crystal, symmetry, functional, lowest plasmon [eV]
YSc2Cu6, P6/mmm, ML-r²SCAN, 12.6
LaCuGe6, P4/mmm, ML-r²SCAN, 14.9
La3ZnPd3, Cmcm, ML-r²SCAN, 10.9
Ca2Au, Pnnm, ML-r²SCAN, 5.3